crystal	symmetry	system	method	defect formation energy [eV]
Hf3O5	P63/mmc	neutral Hf vacancy, Hf-rich	ML-r²SCAN+U	1.56
Cu3MoTe2Y2	Cmm2	neutral vacancy on the copper sublattice (V_Cu), Cu-rich	ML-r²SCAN+rVV10	0.21
Al2WO6	P321	neutral O vacancy, O-rich	ML-r²SCAN+U	5.88
Dy5Th5Te5Ru3	Cm	neutral vacancy on the ruthenium sublattice (V_Ru), Ru-rich	ML-r²SCAN+rVV10	1.66
ScTi2FeO6	R3	neutral vacancy on the oxygen sublattice (V_O), O-rich	ML-r2SCAN	5.95
CuMoO4	P2/c	neutral vacancy on the oxygen sublattice (V_O), O-rich	ML-r2SCAN	2.64
Cu2HgPbTeC3	Cm	neutral vacancy on the copper sublattice (V_Cu), Cu-rich	ML-r2SCAN	0.39
Zr3SiC	Cmcm	neutral vacancy on the carbon sublattice (V_C), C-rich	ML-r2SCAN	2.68
Sr2Ti2Ag2OF2	I4/mmm	neutral Ag vacancy, Ag-rich	ML-r2SCAN	0.82
Cu2CTe3	P1	neutral vacancy on the carbon sublattice (V_C), C-rich	ML-r2SCAN	0.89
La3Lu3Te2SeO18	P-1	neutral vacancy on the tellurium sublattice (V_Te), Te-rich	ML-r2SCAN	6.02
Gd2Se2O	C2/m	neutral vacancy on the selenium sublattice (V_Se), Se-rich	ML-r2SCAN	4.35
Cr3C2	R-3c	neutral vacancy on the chromium sublattice (V_Cr), Cr-rich	ML-r2SCAN	2.25
Zr5Sc3N8	Im-3m	neutral vacancy on the nitrogen sublattice (V_N), N-rich	ML-PBEsol	3.87
WMgO2	R-3m	neutral W vacancy, W-rich	ML-r2SCAN	-0.44
CaZr3Rh4	R-3m	neutral vacancy on the rhodium sublattice (V_Rh), Rh-rich	ML-r2SCAN	1.59
Sc4FePt3	Pmmm	neutral Fe vacancy, Fe-rich	ML-r2SCAN	0.23
NiCu3Ge2	P3m1	neutral vacancy on the copper sublattice (V_Cu), Cu-rich	ML-r2SCAN	0.04
Y2Co2Ga	Fdd2	neutral vacancy on the yttrium sublattice (V_Y), Y-rich	ML-r2SCAN	2.40
Ta2AsPdO6	C2/m	neutral vacancy on the oxygen sublattice (V_O), O-rich	ML-r2SCAN	3.47
ordered In0.25Al0.75N	P-43m	neutral vacancy on the nitrogen sublattice (V_N), N-rich	ML-r2SCAN	4.28
Si2S3	R-3m	neutral vacancy on the sulfur sublattice (V_S), S-rich	ML-r²SCAN+rVV10	1.82
La6InFeSn3Au	P4_2/mmc	neutral vacancy on the tin sublattice (V_Sn), Sn-rich	ML-r2SCAN	2.46
ScBeB	P6_3/mmc	neutral vacancy on the beryllium sublattice (V_Be), Be-rich	ML-r2SCAN	1.68